ML-r²SCAN gives KRbGa2As2O7 in Imm2 a conduction-band density-of-states effective mass of 1.97 m₀. ML-r2SCAN+rVV10 predicts that Cl4 Cu2 K1 Rb1 in I222 has a conduction-band density-of-states effective mass of 0.58 m₀. ML-r2SCAN+rVV10 predicts that bismuth oxychloride in P4/nmm has a conduction-band density-of-states effective mass of 0.44 m₀. ML-r2SCAN+rVV10 gives Br12 Cs1 Fr3 Li2 Sc2 in Fm-3m a conduction-band density-of-states effective mass of 10.6 m₀. ML-r²SCAN predicts that Cu1 Ge3 Ru1 Se9 in P-6c2 has a conduction-band density-of-states effective mass of 3.4 m₀. ML-r²SCAN gives Rb2Mo(IO3)6 in R-3 a conduction-band density-of-states effective mass of 8.3 m₀. ML-r²SCAN predicts that Hf1 In1 N3 Zn1 in R-3m has a conduction-band density-of-states effective mass of 0.28 m₀. ML-r2SCAN+rVV10 predicts that C<sub>7</sub>H<sub>8</sub>Sb<sub>2</sub>O<sub>2</sub> in P-1 has a conduction-band density-of-states effective mass of 2.8 m₀. ML-r2SCAN+U gives Mn1 O6 Sb1 Zr2 in P2<sub>1</sub>/m a conduction-band density-of-states effective mass of 2.51 m₀. ML-r²SCAN predicts that Ba5V3O13 in P63/m has a conduction-band density-of-states effective mass of 11.9 m₀. ML-r²SCAN predicts that Ag2 Ce1 O3 in Cmc2<sub>1</sub> has a conduction-band density-of-states effective mass of 27 m₀. ML-r2SCAN+U gives Ca2 Mo1 Nb1 O6 in P2<sub>1</sub>/c a conduction-band density-of-states effective mass of 1.52 m₀. ML-r2SCAN+U gives Ba1 Mg1 O4 Si1 in Aem2 a conduction-band density-of-states effective mass of 0.45 m₀. ML-r2SCAN+rVV10 gives Cl1 H16 N1 O4 P10 in P2<sub>1</sub>/m a conduction-band density-of-states effective mass of 4.4 m₀. ML-r2SCAN+rVV10 predicts that C<sub>13</sub>H<sub>18</sub>N<sub>8</sub> in C2 has a conduction-band density-of-states effective mass of 7.6 m₀. ML-r²SCAN gives Sm2O3 in P-3m1 a conduction-band density-of-states effective mass of 1.38 m₀. ML-r²SCAN predicts that K2 O10 Te1 U2 in P2<sub>1</sub>/c has a conduction-band density-of-states effective mass of 17.7 m₀. ML-r²SCAN gives B12 Br1 Cs3 H12 in R-3m a conduction-band density-of-states effective mass of 0.45 m₀. ML-r2SCAN+rVV10 gives C<sub>6</sub>H<sub>16</sub>N<sub>2</sub>O<sub>10</sub>Te<sub>2</sub>V<sub>2</sub> in P-1 a conduction-band density-of-states effective mass of 11.3 m₀. ML-r2SCAN+rVV10 predicts that Na4HfS4 in P42/nmc has a conduction-band density-of-states effective mass of 1.13 m₀. ML-r²SCAN gives Mg1 Rb2 Sb2 Zn1 in Ibam a conduction-band density-of-states effective mass of 0.50 m₀. ML-r2SCAN+rVV10 gives Ag1 Al2 Cs1 I8 in R-3 a conduction-band density-of-states effective mass of 0.44 m₀. ML-r2SCAN+rVV10 gives In1 S3 Sm1 in Pnma a conduction-band density-of-states effective mass of 0.93 m₀. ML-r2SCAN+rVV10 gives C6H12F2O8S3Zn in P21 a conduction-band density-of-states effective mass of 7.7 m₀.